Surrogate-model predictions for real and hypothetical materials (not first-principles results):

[ML-r2SCAN+rVV10] tetragonal AgCuCdSiSe4 in I-4, No. 82: distance to the next conduction band = 1.7 eV
[ML-r²SCAN] monoclinic CaLa5N6 in C2/m, No. 12: elastic constant (C44) = 56 GPa